The following values are all machine-learning estimates of the named functional's results, rather than calculations or measurements. Some random noise has been added.

For the neutral binding energy (referenced to the two isolated neutral defects, positive if pairing is favoured) of Ba on a host lattice site and substitutional F on the Si site in adjacent positions in the Si lattice, ML-predicted HSE06 yields 4.0 eV.
In the ML-predicted HSE06 description of a vacancy whose nearest neighbours include three Zn and one In in Ge (remark: all defects neutral), the total cluster binding energy is 3.72 eV.
ML-predicted HSE06 predicts the sequential binding energy (energy with which the preformed neutral cluster holds one further neutral interstitial) for a dopant-vacancy complex of composition Mg4V in Si (Fd-3m) after capturing the Au interstitial to be 4.28 eV.
With the ML-predicted HSE06 functional, the incremental binding energy (separate cluster and interstitial minus the combined complex, all neutral) for the defect in silicon made by adding Ru at an interstitial site to the vacancy-dopant cluster B2V works out to 4.1 eV.
Modelling a complex of one vacancy and two Bi on adjoining lattice sites in Si (Fd-3m) after capturing an interstitial Li atom with ML-predicted HSE06, one finds that the incremental binding energy (separate cluster and interstitial minus the combined complex, all neutral) is 1.16 eV.
Note that the ML-predicted HSE06 binding energy (neutral pair relative to its separate neutral parts, positive if bound) for the nearest-neighbour configuration of substitutional Zn on the Ge site and Sr occupying one Ge site in Ge (Fd-3m) is 1.4 eV.
Next is one C atom in an interstitial position adjacent to Nb substituting for Si in SiGe (F-43m), where ML-predicted HSE06 puts the neutral-pair binding energy at 2.5 eV.
We consider silicon containing the S interstitial and the Pd-on-Si substitution as nearest neighbours, for which the ML-predicted HSE06 pair binding energy (neutral charge states, negative if unbound) is 1.8 eV.
[ML-predicted HSE06] The binding energy (drop in energy from two distant neutral defects to one neutral pair) for Si containing Sn at a site normally held by Si and the Ca-on-Si substitution as nearest neighbours is 0.7 eV.
The entry for an extra Hf atom between lattice sites and Cu at an interstitial site in adjacent positions in the Si lattice records the ML-predicted HSE06 neutral-state binding energy as 1.0 eV.
Using ML-predicted HSE06, we find that the total binding energy (energy released on assembling the neutral cluster from isolated neutral defects) for a single NGa3V defect in silicon is 5.92 eV.
Result for the nearest-neighbour pair of a single Ca atom replacing Si and one Se atom in place of a host Ge atom in SiGe, ordered as zinc blende (the real alloy is random), ML-predicted HSE06 level, defect binding energy (pair and separate parts all uncharged, positive means bound): 2.8 eV.
With ML-predicted HSE06, the total vacancy-dopant binding energy for the dopant-decorated vacancy SSb3V in germanium (remark: all defects neutral) is about 7.49 eV.
The ML-predicted HSE06 data give the binding energy (neutral pair relative to its separate neutral parts, positive if bound) for substitutional Ni as a nearest neighbour of Ge on the Si sublattice in Si as -0.15 eV.
Q: What is the ML-predicted HSE06 pair binding strength (energy by which the neutral pair lies below its separate neutral constituents) for a pair of adjacent defects in SiGe comprising Re substituting for Si and Ru occupying one Si site? A: 0.5 eV.
